Estimates for ideal, clean interfaces

estimated r2SCAN+rVV10 gives P-6m2 WC(10-10) on I4/mmm Pt2Si(100) an interfacial work of separation of 3.5 J/m^2. estimated r2SCAN+rVV10 predicts that CuPd(110) on MoSi2(001) (molybdenum disilicide structure) (remark: this method has passed no lab check, and failed one on pairs that react) has an interfacial work of separation of 4 J/m^2.